Approximate values from a learned model

Compound	Space group	Functional	Electron band mass [m_e]
Zn3P2H2S2O15	P-1	ML-DFT-r2SCAN	0.51
Rb10Cs5H12Br3	#190	ML-DFT-r2SCAN	0.70
Be6SiGe3N2O11	#5	ML-DFT-r2SCAN	0.47
SrBa2PoO6	#148	ML-DFT-r2SCAN	0.62